# ML estimates (not calculations)

Fe8SBr8O7 in No. 11 by ML-r2SCAN -> modulus of rigidity (G) 11 GPa
RbBaYWO6 in P-1, O vacancy by ML-r²SCAN with HSE06 band edges (remark: further charges may be stable) -> acceptor ionization energy (−/0) 4.1 eV
(10-10)-oriented V3LaO6 surface in No. 173 by an ML model of the study of adsorption in HSE06 (starting from r²SCAN's structures) -> Ead of O using HSE06 -0.9 eV
amorphous Se41Te59 by ML-r²SCAN+D3 (remark: a learned potential made the glass) -> predicted electronic gap not counting tail states 0.9 eV
amorphous SiO2/HfO2 with an oxide layer of Ge, at 10.9×10¹⁴ cations/cm² by ML-r2SCAN (remark: a learned potential made the glass; this method failed a lab check; the HfO2 is largely crystalline) -> threshold voltage shift ΔVth -0.06 V
Pt3Sn (111) on top of TaB (111) (CrB structure) by ML-r²SCAN+rVV10 (remark: this method failed a lab check) -> work of interfacial separation per unit area 3.9 J/m2
Al3Si/a-HfO2, interfacial oxygen 7 nm⁻² by ML-r2SCAN (remark: a learned potential made the glass) -> work of separation W_sep without relaxation 3.6 J/m2
KSc3S5 in P21/m by ML-r²SCAN+rVV10 -> bulk modulus B 48 GPa